Properties predicted by machine learning for real and hypothetical materials.

Calculations on a film of Pd₃Sn (110) (Pm3̄m) on CaIn₂P₂ (101̄0) (P6₃/mmc), fit 2 with ML-r²SCAN+rVV10 with HSE06 band edges (remark: this method failed a lab check) yield an electron barrier of 1.41 eV. Calculations on a film of Sc₅Ge₃ (0001) (P6₃/mcm) on AlN (112̄0) (P6₃mc), fit 3 with ML-r²SCAN+rVV10 with HSE06 band edges (remark: this method failed a lab check) yield an electron barrier of 2.25 eV. With ML-r²SCAN+rVV10 with HSE06 band edges, we obtain for P63/mmc PdTe(0001) on P-43m Cu3NbSe4(100) (remark: this method failed a lab check) an electron barrier of 1.09 eV. With ML-r²SCAN+rVV10 with HSE06 band edges, we obtain for P4/mmm Sr2Nb5O9(001) on Pnma LaYO3(100) (remark: this method failed a lab check) an electron barrier of 2.57 eV. With ML-r²SCAN+rVV10 with HSE06 band edges, we obtain for R-3m Bi(0001) on F-43m BeSe(110) (remark: this method failed a lab check) an electron barrier of 1.18 eV. With ML-r²SCAN+rVV10 with HSE06 band edges, we obtain for a film of TaO₂ (100) (P4₂/mnm) on LiCl (100) (Fm3̄m) (remark: this method failed a lab check) an electron barrier of 3.70 eV. Calculations on a film of ZrH₂ (101) (I4/mmm) on Ga₂Te₅ (121) (I4/m) with ML-r²SCAN+rVV10 with HSE06 band edges (remark: this method failed a lab check) yield an electron barrier of 0.53 eV. Calculations on R-3m MoB2(10-14) on P-3m1 La2O3(0001) with ML-r²SCAN+rVV10 with HSE06 band edges (remark: this method failed a lab check) yield an electron barrier of 2.03 eV. Calculations on a film of Hf₂Ge (211) (I4/mcm) on Ca₂HfS₄ (001) (I4/mmm) with ML-r²SCAN+rVV10 with HSE06 band edges (remark: this method failed a lab check) yield an electron barrier of -0.79 eV. Calculations on a film of AuSn₄ (110) (Ccce) on CdSe (101̄0) (P6₃mc) with ML-r²SCAN+rVV10 with HSE06 band edges (remark: this method failed a lab check) yield an electron barrier of 0.17 eV. With ML-r²SCAN+rVV10 with HSE06 band edges, we obtain for a film of YIr₂ (100) (Fd3̄m) on CuGaO₂ (011̄2) (R3̄m) (remark: this method failed a lab check) an electron barrier of 0.89 eV. With ML-r²SCAN+rVV10 with HSE06 band edges, we obtain for Im-3m W(110) on P63/mmc K3Sb(10-10), fit 2 (remark: this method failed a lab check) an electron barrier of -0.02 eV. With ML-r²SCAN+rVV10 with HSE06 band edges, we obtain for a film of Mo (110) (Im3̄m) on BaF₂ (111) (Fm3̄m) (remark: this method failed a lab check) an electron barrier of 2.59 eV. With ML-r²SCAN+rVV10 with HSE06 band edges, we obtain for a film of MnSb (101̄0) (P6₃/mmc) on SiO₂ (011̄1) (P3₂21) (remark: this method failed a lab check) an electron barrier of 3.61 eV. Calculations on a film of BiTi₈O₇ (010) (Cmmm) on SnO₂ (110) (P4₂/mnm) with ML-r²SCAN+rVV10 with HSE06 band edges (remark: this method failed a lab check) yield an electron barrier of -0.55 eV. Calculations on a film of Ag (110) (Fm3̄m) on La₂O₂Te (102) (I4/mmm) with ML-r²SCAN+rVV10 with HSE06 band edges (remark: this method failed a lab check) yield an electron barrier of 1.57 eV. Calculations on R-3m PdCoO2(0001) on P2/c Lu2WO6(100) with ML-r²SCAN+rVV10 with HSE06 band edges (remark: this method failed a lab check) yield an electron barrier of 0.95 eV. With ML-r²SCAN+rVV10 with HSE06 band edges, we obtain for Fm-3m Ca(100) on F-43m ZnS(110) (remark: this method failed a lab check) an electron barrier of 0.98 eV. With ML-r²SCAN+rVV10 with HSE06 band edges, we obtain for a film of FeNi₃ (100) (Pm3̄m) on BaO (100) (Fm3̄m) (remark: this method failed a lab check) an electron barrier of 0.49 eV. With ML-r²SCAN+rVV10 with HSE06 band edges, we obtain for a film of Co₂Si (100) (Pnma) on Sr₂TiO₄ (001) (I4/mmm) (remark: this method failed a lab check) an electron barrier of 0.36 eV. Calculations on a film of Ir₄Si₅ (001) (P2₁/m) on Rb₂PtS₂ (011) (Immm) with ML-r²SCAN+rVV10 with HSE06 band edges (remark: this method failed a lab check) yield an electron barrier of 0.75 eV. Calculations on a film of MnIr (110) (P4/mmm) on MgO (100) (Fm3̄m), fit 2 with ML-r²SCAN+rVV10 with HSE06 band edges (remark: this method failed a lab check) yield an electron barrier of 3.39 eV. Calculations on a film of Fe (110) (Im3̄m) on TiNiSn (100) (F4̄3m) with ML-r²SCAN+rVV10 with HSE06 band edges (remark: this method failed a lab check) yield an electron barrier of 0.16 eV. Calculations on a film of RuAl (110) (Pm3̄m) on CdSe (101̄0) (P6₃mc) with ML-r²SCAN+rVV10 with HSE06 band edges (remark: this method failed a lab check) yield an electron barrier of -0.01 eV.